Surrogate-model predictions

ML-predicted r2SCAN run on 4H-SiC, vacancy-assisted Co on C sites (with V_C) carrying total charge 0 finished: migration energy = 3.69 eV